nickel (001)/Si-terminated pentatungsten trisilicide (110) (W5Si3 type) interface / ML-r2SCAN+rVV10 (remark: this method failed a lab check) / work of separation 4.25 J/m²
GaSiTe$_{3}$ in bilayer form / ML-r2SCAN+rVV10 (remark: this method failed a lab check) / work of separation 0.271 J/m²
Ca$_{3}$Ta$_{2}$O$_{8}$ (#88) / ML-r²SCAN (remark: without LO-TO splitting) / highest zone-center phonon frequency 847 cm-1
ZrPd$_{2}$Pt (#63) / ML-r²SCAN / formation energy -0.93 eV/atom
La6MoN8 (Fm-3m) / ML-r²SCAN / shear modulus 69 GPa
Os$_{3}$AgO$_{4}$ (100) surface (#221) / ML-RPBE / adsorption energy of N by RPBE -0.07 eV
KRb3GaH3Se5 (I-4m2, No. 119) / ML-HSE / predicted band gap 3.11 eV
Ba$_{3}$Y$_{4}$O$_{9}$ (#155) / ML-r²SCAN / hole mass 3.4 m_e
NiZn/aluminum nitride (0001) Schottky contact / ML-r2SCAN with HSE06 band edges (remark: this method failed a lab check) / electron barrier 2.56 eV
CrO$_{2}$(OH)$_{2}$ (001) surface (#3), from the bulk band edges / ML-HSE / ionization energy 9.06 eV
ZrSnCl$_{6}$ (#163) / ML-r2SCAN+rVV10 / mean electron effective mass 5.2 m_e
interface between MnRu and a-SiO$_{2}$ / ML-r²SCAN (remark: a learned potential made the glass) / unrelaxed work of separation 0.93 J/m²